# Surrogate-model predictions for real and hypothetical materials (not calculations)

Ba₃Pt₂O₈(120) surface (Pmn2₁) | an ML model of the study of adsorption in HSE06 (starting from r2SCAN's structures) | adsorption energy of OH by HSE06: 0.75 eV